an ML model of a dielectric-dependent hybrid + SOC gives the KTa0.5Nb0.5O3/KTa0.5Sb0.5O3 heterojunction (substrate: KTaO3(001)) (remark: this method failed a lab check) a ΔEc (KTa0.5Sb0.5O3 relative to KTa0.5Nb0.5O3) of 1.26 eV.

ML-r²SCAN with HSE06 band edges gives the point defect v(Ge) in MgGeO3 in C2/c (remark: further charges may be stable) an acceptor level (0/−1) above Ev of 2.47 eV.

ML-DD-RSH-CAM predicts that Cr on Ga's site in InGa3N4 in P-43m (remark: further charges may be stable) has a donor level (+1/0) above Ev of 1.56 eV.

ML-r²SCAN+rVV10 gives Zr4WC5 in R-3m an estimated band gap of 0.00 eV.

ML-HSE06 hybrid DFT predicts that the ordered Rb3InBr1.5Cl4.5 (001) surface in Pm (from the bulk band edges) has a VBM depth below vacuum of 7.02 eV.

ML-HSE06 hybrid DFT gives Sr2NbMoO6 in P4/mcc an electronic contribution to the dielectric constant of 5.97.

ML-HSE06 + SOC gives the Zn0.5625Cd0.4375Se/ZnS0.5625Se0.1875Te0.25 heterojunction (substrate: GaAs(001)) (remark: this method failed a lab check) a ΔEv (Zn0.5625Cd0.4375Se relative to ZnS0.5625Se0.1875Te0.25) of -0.14 eV.

ML-r²SCAN+rVV10 predicts that Ce2TiS3O3 in C2/c has a heat of formation of -2.81 eV/atom.

ML-r²SCAN+rVV10 predicts that CrAsSe3 in Pnma has an effective mass of electrons of 0.53 m0.

ML-r²SCAN+rVV10 with HSE06 band edges predicts that the orthorhombic Ca3VN3 (001)/cubic BeSe (110) heterojunction has a ΔEv (Ca3VN3 relative to BeSe) of 0.76 eV.

ML-r2SCAN meta-GGA gives the Rb21Ga14As15 (116) surface in P-4m2 an E_surf of 0.26 J m⁻².

ML-HSE06 hybrid DFT predicts that ordered Al0.6In0.4CuSi0.8Sn1.2P4 in C2/c has an estimated band gap of 1.14 eV.

ML-r²SCAN+rVV10 gives BeCl2 in Pna21 (remark: without LO-TO splitting) a highest optical phonon frequency at Γ of 689 cm-1.

ML-r²SCAN+rVV10 gives MgZn3S4 in I-42m an average lattice thermal conductivity κL at 300 K without isotope scattering (Boltzmann transport equation, r2SCAN) of 19.3 W/(m·K).

ML-r2SCAN meta-GGA predicts that Ca2Al2Si2Se in P63mc has a compression modulus of 62 GPa.

ML-r²SCAN+rVV10 gives 1L SnS2 on a Co (10-10) electrode a work of adhesion W_adh for rigid separation of 5.77 J m⁻².

ML-r2SCAN meta-GGA predicts that EuCdB5O10 in P21/c has an effective mass of electrons of 31 m0.

ML-r²SCAN+rVV10 with HSE06 band edges gives tetragonal Mo5Si3 (110) on α-SrTa2O6 (100) (remark: this method failed a lab check) an electron injection barrier of 0.30 eV.

ML-r2SCAN meta-GGA gives the TlW(PO4)3 (01-12) surface in R-3 a VBM depth below vacuum of 8.37 eV.

ML-HSE06 hybrid DFT predicts that the point defect In(Cd) in Cd2ZnSe2S in Cmc21 (remark: further charges may be stable) has a donor level (+1/0) above Ev of 2.03 eV.

ML-r²SCAN+rVV10 with HSE06 band edges predicts that 1L WSi2N4 on a Sb (0001) electrode (remark: this method failed a lab check) has an electron injection barrier of 1.22 eV.

ML-r2SCAN meta-GGA predicts that ErTa6MoIr6 in Pmc21 has a compression modulus of 256 GPa.

ML-r2SCAN meta-GGA gives TlAg2SbS4 in P3221 an estimated band gap of 1.47 eV.

ML-r²SCAN+rVV10 gives 67.9Ta2O5-20.8La2O3-11.3SiO2 glass (mol%) (remark: a learned potential made the glass) a mass density (ρ) of 7.15 g/cm³.

ML-HSE06 hybrid DFT gives GdSc3Te2S2O16 in P-1 an estimated band gap of 5.32 eV.

ML-r²SCAN+rVV10 gives PaCsSe3 in P21/m an estimated band gap of 1.20 eV.

ML-r²SCAN+rVV10 with HSE06 band edges predicts that the xenotime TbPO4 (100)/cubic CaTe (100) heterojunction (remark: 4f levels left out) has a ΔEv (TbPO4 relative to CaTe) of -4.16 eV.

ML-r²SCANh predicts that YCr3O6 in P63/mcm has a total (electronic + ionic) dielectric constant of 11.3.

ML-HSE06+D3 gives IrTe8I5 in P-1 a heat of formation of -0.14 eV/atom.

ML-r2SCAN meta-GGA predicts that the (610) surface of Pt2Ge in Pmma has an E_surf of 1.24 J m⁻².

ML-r2SCAN meta-GGA predicts that MgSi3 in Fm-3m has a Drude plasma energy ħΩ_p of 7.55 eV.

ML-HSE06 hybrid DFT predicts that the point defect Ca(i) in Ca2Si5N8 in P21 (remark: further charges may be stable) has a donor level (+1/0) above Ev of 4.10 eV.